Surrogate-model predictions

ML-predicted r2SCAN+rVV10 gives rhombohedral KYS₂(101̄4) covered by rhombohedral PdCoO₂(0001) (remark: this method failed a lab check: work of separation) a W_sep of 1.89 J m⁻².
ML-predicted r2SCAN+rVV10 gives Fm-3m Ni(111) on Fm-3m NbC(100) a W_sep of 3.11 J m⁻².
ML-predicted r2SCAN+rVV10 gives cubic SrSe(100) covered by cubic PbSe(111) a W_sep of 0.34 J m⁻².
ML-predicted r2SCAN+rVV10 gives Im-3m Ta(100) on Pnma BiF3(010) (remark: this method failed a lab check: work of separation) a W_sep of 2.33 J m⁻².
ML-predicted r2SCAN+rVV10 gives Pm-3m TbHg(110) on P4/mbm Nb3Si2(100) a W_sep of 2.77 J m⁻².
ML-predicted r2SCAN+rVV10 gives Li(110) in contact with HfSi(210) (remark: this method has passed no lab check, and failed one on pairs that react) a W_sep of 1.76 J m⁻².
ML-predicted r2SCAN+rVV10 gives cubic BeSe(110) covered by rhombohedral GeTe(112̄0) a W_sep of 0.26 J m⁻².
ML-predicted r2SCAN+rVV10 predicts that hexagonal Mg(0001) covered by tetragonal ZrSiSe(001) has a W_sep of 0.68 J m⁻².